Estimates, from a fitted model

The ML-estimated maximum zone-centre phonon frequency of CoVTe2 is 284 cm-1.